{"formula": "Na2Sr4Mo2O11", "sg": "Amm2", "xc": "ML-r2SCAN shifted to the HSE06 gap", "predicted onset energy in excess of the band gap E_g [eV]": 0.317}
{"formula": "C6H4N2S2", "sg": "P21/c", "xc": "ML-r2SCAN+rVV10", "predicted smallest direct gap [eV]": 2.71}